Properties predicted by machine learning (not simulated directly)

Q: What does ML-DFT-r2SCAN give for the interchange of one Ba atom and one Ru atom in BaRuPF in P4/nmm, no. 129 (charge: 0)?
A: The energy to exchange two nearby atoms is 7.37 eV.

Q: What does ML-DFT-r2SCAN give for W and Ti on each other's sites in TiW2O8 in P213 (charge: 0)?
A: The energy to exchange two nearby atoms is 1.75 eV.